formula	space group	system	method	remark	result
MgGa12Pd6Au2	P-4	-	ML-r²SCAN	-	unscreened plasma energy of free electrons 4.75 eV
AlSb(110) on top of RuSe2(100)	-	-	ML-r²SCAN+rVV10	-	shortest distance across 2.41 Å
Mg2Al5Ga	Pbam	neutral Al vacancy, Al-rich	ML-r²SCAN	-	change of net moment 0.00 μB
LaPt2	Cmcm	-	ML-r²SCAN	-	reflectance (550 nm) 49.5 %
HfPoS	P3m1	-	ML-r²SCAN+rVV10	-	colour CIELAB (L*) 71.5
Ca3CrNb3N8	R-3m	-	ML-r²SCAN	-	hydrostatic bulk modulus 178 GPa
P4N5Se3	P-1	-	ML-r²SCAN+rVV10	-	predicted least direct gap slope with log volume 0.03 eV
BaLaPd10	Pmmm	-	ML-r²SCAN	-	mean interband ε2 from 800 to 2500 nm 32.6
amorphous Hf52Y36Zr12 oxynitride with 50% N	-	-	ML-r²SCAN+rVV10	a learned potential made the glass	mean bond length 2.206 Å
RhPdGaOs	F-43m	-	ML-r²SCAN	-	reflectance (650 nm) 62.5 %
SbNOF6	R3	-	ML-r²SCAN shifted to the HSE06 gap	-	refractive index at long wavelengths 1.514
Sc2P2H5C11F3	Cc	-	ML-r²SCAN+rVV10 shifted to the HSE06 gap	-	birefringence at long wavelengths 0.30